Values estimated by a neural network for possibly hypothetical materials (not simulated directly).

We ran ML-r2SCAN with HSE06 band edges on Mg on Ag's site in AgGaSeS in Cc (remark: further charges may be stable) and found that its transition level ε(+/0) measured from the VBM is 1.8 eV. We ran ML-hybrid DFT (HSE06) on a vacant magnesium site in Mg3WO6 in #206 (remark: further charges may be stable) and found that its transition level ε(+/0) measured from the VBM is 1.4 eV. When cadmium-site indium in CdZn4Se4S in #44 is calculated with ML-hybrid DFT (HSE06) (remark: further charges may be stable), the transition level ε(+/0) measured from the VBM is 2.3 eV. When lithium-site protactinium in K2LiAlH6 in #166 is calculated with ML-DD-RSH-CAM (remark: further charges may be stable), the transition level ε(+/0) measured from the VBM is 4.0 eV.